Estimates for ideal, clean interfaces

When hexagonal zinc(0001)/orthorhombic silver sulfate (001) is calculated with surrogate r²SCAN+rVV10 (remark: this method failed a lab check: work of separation), the interfacial work of separation is 0.86 J m⁻².
When Pm-3n V3Ge(111) on Cmcm Pd3Te2(021) is calculated with surrogate r²SCAN+rVV10, the interfacial work of separation is 3.57 J m⁻².
We ran surrogate r²SCAN+rVV10 on cubic thallium bromide (110)/orthorhombic lanthanum gallate (100) and found that its interfacial work of separation is 0.67 J m⁻².
When tetragonal copper dialuminide (110)/hexagonal strontium(10-10) is calculated with surrogate r²SCAN+rVV10, the interfacial work of separation is 1.72 J m⁻².